ML estimates for real and hypothetical materials:

ML-DD-RSH-CAM gives interstitial H in Hg3ZnS4 in P-43m (remark: further charges may be stable) a trap level E$_{t}$ − E$_{v}$ (0/+) of 1.3 eV.
ML-HSE06 hybrid DFT predicts that Fe at an interstitial site in bismuth trioxide in P2$_{1}$/c (remark: further charges may be stable) has a trap level E$_{t}$ − E$_{v}$ (0/+) of 2.6 eV.
ML-r2SCAN with HSE06 band edges predicts that Al incorporated on the Mg sublattice in Mg$_{2}$ZnO$_{3}$ in Cmc2$_{1}$ (remark: further charges may be stable) has a trap level E$_{t}$ − E$_{v}$ (0/+) of 4.2 eV.
ML-HSE06 hybrid DFT gives an Al-on-N antisite defect in AlTiNS$_{2}$ in P3m1 (remark: further charges may be stable) a trap level E$_{t}$ − E$_{v}$ (0/+) of 0.9 eV.
ML-r2SCAN with HSE06 band edges gives a vanadium-on-Sc antisite defect in scandium orthovanadate in I4$_{1}$/amd (remark: further charges may be stable) a trap level E$_{t}$ − E$_{v}$ (0/+) of 2.1 eV.
ML-r2SCAN with HSE06 band edges gives W incorporated on the Ta sublattice in strontium gallium tantalate in I4/m (remark: further charges may be stable) a trap level E$_{t}$ − E$_{v}$ (0/+) of 3.9 eV.
ML-r2SCAN with HSE06 band edges predicts that H incorporated on the O sublattice in magnesium diselenite in Pbcn (remark: further charges may be stable) has a trap level E$_{t}$ − E$_{v}$ (0/+) of 2.3 eV.
ML-HSE06 hybrid DFT predicts that Cr incorporated on the Mg sublattice in Cs$_{2}$Mg$_{2}$BiSb in P4mm (remark: further charges may be stable) has a trap level E$_{t}$ − E$_{v}$ (0/+) of 0.0 eV.
ML-r2SCAN with HSE06 band edges predicts that S incorporated on the N sublattice in BaSi$_{2}$O$_{2}$N$_{2}$ in Pbcn (remark: further charges may be stable) has a trap level E$_{t}$ − E$_{v}$ (0/+) of 4.1 eV.
ML-r2SCAN with HSE06 band edges gives La incorporated on the Ba sublattice in Ba$_{2}$InSbO$_{6}$ in Fm$\bar{3}$m (remark: further charges may be stable) a trap level E$_{t}$ − E$_{v}$ (0/+) of 2.6 eV.
ML-r2SCAN with HSE06 band edges predicts that Si incorporated on the Ga sublattice in Ga$_{2}$GeSe in I$\bar{4}$2d (remark: further charges may be stable) has a trap level E$_{t}$ − E$_{v}$ (0/+) of 1.2 eV.
ML-r2SCAN with HSE06 band edges predicts that Ni incorporated on the vanadium sublattice in calcium pyrovanadate in C2/m (remark: further charges may be stable) has a trap level E$_{t}$ − E$_{v}$ (0/+) of 1.4 eV.
ML-r2SCAN with HSE06 band edges gives a Te-on-Y antisite defect in Y$_{3}$O$_{3}$Te in R$\bar{3}$ (remark: further charges may be stable) a trap level E$_{t}$ − E$_{v}$ (0/+) of 0.2 eV.
ML-r2SCAN with HSE06 band edges predicts that an O-site vacancy in Si$_{3}$O$_{3}$N$_{2}$ in Cmcm (remark: further charges may be stable) has a trap level E$_{t}$ − E$_{v}$ (0/+) of 1.7 eV.
ML-r2SCAN+rVV10 with HSE06 band edges predicts that F on Se's site in AgBi2Se3Cl in P21/m (remark: further charges may be stable) has a trap level E$_{t}$ − E$_{v}$ (0/+) of 1.1 eV.
ML-r2SCAN+rVV10 with HSE06 band edges gives U incorporated on the Ca sublattice in SrCa$_{2}$P$_{2}$ in P$\bar{3}$m1 (remark: further charges may be stable) a trap level E$_{t}$ − E$_{v}$ (0/+) of 1.8 eV.
ML-r2SCAN+rVV10 with HSE06 band edges gives vanadium incorporated on the Cu sublattice in stannite Cu$_{2}$CdGeTe$_{4}$ (remark: further charges may be stable) a trap level E$_{t}$ − E$_{v}$ (0/+) of 0.6 eV.
ML-HSE06 hybrid DFT predicts that Rh incorporated on the Mg sublattice in MgGa$_{2}$SiN$_{4}$ in I$\bar{4}$2m (remark: further charges may be stable) has a trap level E$_{t}$ − E$_{v}$ (0/+) of 1.9 eV.
ML-r2SCAN+rVV10 with HSE06 band edges gives interstitial H in HgCd2Te2Se in Cmc21 (remark: further charges may be stable) a trap level E$_{t}$ − E$_{v}$ (0/+) of 1.0 eV.
ML-r2SCAN with HSE06 band edges predicts that Tm incorporated on the Ca sublattice in orthorhombic inverse perovskite Ca$_{3}$SiO in Pnma (remark: further charges may be stable; 4f levels left out) has a trap level E$_{t}$ − E$_{v}$ (0/+) of 0.6 eV.
ML-r2SCAN with HSE06 band edges gives Br incorporated on the O sublattice in P$_{4}$ON$_{6}$ in Pnnm (remark: further charges may be stable) a trap level E$_{t}$ − E$_{v}$ (0/+) of 2.8 eV.
ML-HSE06 hybrid DFT gives F on O's site in Ba3Te2O9 in P63/mmc (remark: further charges may be stable) a trap level E$_{t}$ − E$_{v}$ (0/+) of 3.0 eV.
ML-r2SCAN with HSE06 band edges gives an O-site vacancy in HgZnO$_{2}$ in R$\bar{3}$m (remark: further charges may be stable) a trap level E$_{t}$ − E$_{v}$ (0/+) of 1.3 eV.
ML-r2SCAN with HSE06 band edges predicts that Dy incorporated on the Ag sublattice in AgCa$_{2}$AlO$_{4}$ in I$\bar{4}$2m (remark: further charges may be stable; 4f levels left out) has a trap level E$_{t}$ − E$_{v}$ (0/+) of 2.9 eV.